Estimates, from a fitted model

Columns: ML-estimated band gap [eV]; ML-estimated coefficient of thermal conductivity [W/(m K)]; ML-estimated bulk modulus [gigapascals]; ML-estimated Debye temperature [kelvin]
TbBrO 5.28, 3.14, 47.8, 239
KZn4(AsO3)3 3.82, 1.84, 45.6, 297
Ag3As0.8P0.2S3 2.14, 0.290, 30.6, 141
FePS4 1.70, 3.61, 30.6, 273
Ga2Cs2P2S9 3.40, 1.11, 17.7, 205
CdBiBr0.95Cl0.05O2 [I4/mmm] 2.78, 1.07, 49.5, 197
Zn2BeSb2 0.48, 4.13, 55, 259
Zn0.2Hg0.8O 2.15, 2.12, 57, 161
Sn2Cs2ICl5 2.30, 0.59, 18.7, 153
NaGe2P3 1.76, 5.9, 42.2, 308
BIrO4 1.09, 18.7, 177, 484
NaGaMo2O8 4.00, 2.46, 48.4, 351
SPPt 1.22, 8.5, 127, 328
CuTl3Er2Se12 [P21/c] 0.98, 0.66, 37.2, 176
Nb3SeBr7 0.78, 1.48, 28.1, 183
Ge3P4 1.15, 8.7, 52, 371
Ag0.05Cu1.95CdGeS4 1.98, 2.00, 77, 296
BaZr0.57Ti0.43O3 [Pm-3m] 3.35, 5.0, 152, 513
Gd0.99Y0.01V2BiO8 [I41/amd] 2.72, 2.81, 112, 342
Na3PO4 [I-42m] 6.02, 2.64, 55, 475
AuLiI4O12 2.65, 1.22, 33.2, 225
La1.9Gd0.1Co2S2O3 1.50, 2.31, 92, 323
Fe2GeBi2Se7 0.62, 1.05, 37.4, 182
Sb1.9Cr0.1Te3 0.26, 1.04, 35.3, 163